At the ML-HSE06 level, B on Ge's site in Ge7Si25 (P1) (remark: further charges may be stable) shows an ε(-1/0) − Ev of 0.02 eV.